Q: What does ML-DFT (r2SCAN) give for GaN(10$\bar{1}$0) contacted by Hf$_2$Au?
A: The interfacial energy γ is -0.6 J/m².

Task: estimate the ML-DFT (r2SCAN) result for AlN(10$\bar{1}$0) contacted by La$_3$In.
Answer: interfacial energy γ 1.1 J/m²

Q: What does ML-DFT (r2SCAN) give for NbB2 on SiGe(110)?
A: The interfacial energy γ is 1.2 J/m².

Q: What does ML-DFT (r2SCAN) give for Si(110) contacted by Rh$_2$Sn, with interfacial Sn?
A: The interfacial energy γ is -0.8 J/m².

Q: What does ML-DFT (r2SCAN) give for Si(111) contacted by TaPd$_3$, with interfacial Ge?
A: The interfacial energy γ is 0.1 J/m².

Task: estimate the ML-DFT (r2SCAN) result for Nb3Sb on Si(110), with segregated As.
Answer: interfacial energy γ 0.5 J/m²

Task: estimate the ML-DFT (r2SCAN) result for AlGaSb$_2$(001) contacted by Mo$_2$C.
Answer: interfacial energy γ 1.4 J/m²

Q: What does ML-DFT (r2SCAN) give for YGa on AlGaN2(0001)?
A: The interfacial energy γ is 0.6 J/m².

Q: What does ML-DFT (r2SCAN) give for Si(001) contacted by TiIr, with interfacial B?
A: The interfacial energy γ is 0.7 J/m².

Q: What does ML-DFT (r2SCAN) give for Ga$_2$AsP(001) contacted by Mg?
A: The interfacial energy γ is -0.1 J/m².

Task: estimate the ML-DFT (r2SCAN) result for Ge(001) contacted by Fe$_3$Si.
Answer: interfacial energy γ 2.1 J/m²

Task: estimate the ML-DFT (r2SCAN) result for GaN(0001) contacted by Nb$_3$Ga$_2$.
Answer: interfacial energy γ 1.7 J/m²

Q: What does ML-DFT (r2SCAN) give for RuZn3 on Ga2AsSb(110)?
A: The interfacial energy γ is 0.8 J/m².

Task: estimate the ML-DFT (r2SCAN) result for 6H-SiC(0001) contacted by ErPt$_2$.
Answer: interfacial energy γ 1.2 J/m²

Q: What does ML-DFT (r2SCAN) give for InAlAs$_2$(001) contacted by Au$_5$Sn?
A: The interfacial energy γ is 0.3 J/m².

Task: estimate the ML-DFT (r2SCAN) result for SiGe(110) contacted by Hf$_3$Rh$_5$.
Answer: interfacial energy γ 0.3 J/m²